{"formula": "AgMg(110) on MgO(001) (rock salt structure)", "xc": "ML-r2SCAN+rVV10 with HSE06 band edges", "electron barrier [eV]": 3.1}
{"formula": "diamond-structured C(001)/Ga(010) interface", "xc": "ML-r2SCAN+rVV10 with HSE06 band edges", "electron barrier [eV]": 4.4}
{"formula": "TiO2-ended SrTiO3(001)/Ni(111) interface", "xc": "ML-r2SCAN+rVV10 with HSE06 band edges", "electron barrier [eV]": 0.4}
{"formula": "CaWO4(001)/RuAl(110) interface", "xc": "ML-r2SCAN+rVV10 with HSE06 band edges", "electron barrier [eV]": 1.4}
{"formula": "BeO(10−10)/Pb(001) interface", "xc": "ML-r2SCAN+rVV10 with HSE06 band edges", "electron barrier [eV]": 5.0}
{"formula": "Co(0001) on Si3N4(10−10) (β-silicon nitride structure)", "xc": "ML-r2SCAN+rVV10 with HSE06 band edges", "electron barrier [eV]": 3.6}
{"formula": "Sn(100) on ZnTiO3(10−14) (ilmenite structure)", "xc": "ML-r2SCAN+rVV10 with HSE06 band edges", "electron barrier [eV]": 1.1}
{"formula": "Ag(001) on BN(0001) (layered boron nitride structure)", "xc": "ML-r2SCAN+rVV10 with HSE06 band edges", "electron barrier [eV]": 2.7}
{"formula": "YAlO3(100)/Sb(0001) interface", "xc": "ML-r2SCAN+rVV10 with HSE06 band edges", "electron barrier [eV]": 3.8}
{"formula": "Sr-ended SrSnO3(010)/Tl(0001) interface", "xc": "ML-r2SCAN+rVV10 with HSE06 band edges", "electron barrier [eV]": 0.6}
{"formula": "ZnWO4(010)/Au(001) interface", "xc": "ML-r2SCAN+rVV10 with HSE06 band edges", "electron barrier [eV]": 1.2}
{"formula": "Ag(111) on SnO2(101) (rutile structure)", "xc": "ML-r2SCAN+rVV10 with HSE06 band edges", "electron barrier [eV]": -0.1}
{"formula": "Sc(0001) on YAlO3(100) (orthorhombic perovskite structure)", "xc": "ML-r2SCAN+rVV10 with HSE06 band edges", "electron barrier [eV]": 2.3}
{"formula": "MoO3(100)/Ru(0001) interface", "xc": "ML-r2SCAN+rVV10 with HSE06 band edges", "electron barrier [eV]": 0.4}
{"formula": "Si-ended La2SiO5(010)/CuAu(101) interface", "xc": "ML-r2SCAN+rVV10 with HSE06 band edges", "electron barrier [eV]": 2.7}
{"formula": "La2SiO5(100)/Rh(001) interface", "xc": "ML-r2SCAN+rVV10 with HSE06 band edges", "electron barrier [eV]": 3.1}
{"formula": "Bi2O3(−101)/Re(0001) interface", "xc": "ML-r2SCAN+rVV10 with HSE06 band edges", "electron barrier [eV]": 1.3}
{"formula": "Zn(0001) on TiO2(110) (brookite structure)", "xc": "ML-r2SCAN+rVV10 with HSE06 band edges", "electron barrier [eV]": 0.4}
{"formula": "Sc(0001) on Ta2O5(110) (B-type pentoxide structure)", "xc": "ML-r2SCAN+rVV10 with HSE06 band edges", "electron barrier [eV]": 0.5}
{"formula": "SnO2(101)/NiAl(110) interface", "xc": "ML-r2SCAN+rVV10 with HSE06 band edges", "electron barrier [eV]": -0.2}
{"formula": "Ta2O5(110)/Tl(0001) interface", "xc": "ML-r2SCAN+rVV10 with HSE06 band edges", "electron barrier [eV]": 1.6}
{"formula": "Y2Si2O7(111)/Zn(0001) interface", "xc": "ML-r2SCAN+rVV10 with HSE06 band edges", "electron barrier [eV]": 2.4}
{"formula": "LaOBr(001)/Tl(0001) interface", "xc": "ML-r2SCAN+rVV10 with HSE06 band edges", "electron barrier [eV]": 1.0}
{"formula": "Ca(111) on YF3(111) (β-YF3 structure)", "xc": "ML-r2SCAN+rVV10 with HSE06 band edges", "electron barrier [eV]": 2.4}